Crystal  Functional  Remark  ΦBn [eV]
PtIn2/O-terminated diamond (001) metal-semiconductor junction  ML-r²SCAN with HSE06 band edges  this method failed a lab check  3.28